Task: estimate the ML-HSE06+D3 result for NSeI (R3m) (remark: without LO-TO splitting).
Answer: highest optical phonon frequency at Γ 1660 cm^-1

Q: What does ML-r2SCAN+U give for Ga3Fe2Y3O12 (P-1) (remark: without LO-TO splitting)?
A: The highest optical phonon frequency at Γ is 724 cm^-1.

Q: What does ML-r2SCAN+rVV10 give for MoTaO (P2_1) (remark: without LO-TO splitting)?
A: The highest optical phonon frequency at Γ is 552 cm^-1.

Q: What does ML-DFT-r2SCAN give for Mg8Zr7Nb14CoPt14 (I-42d) (remark: without LO-TO splitting)?
A: The highest optical phonon frequency at Γ is 312 cm^-1.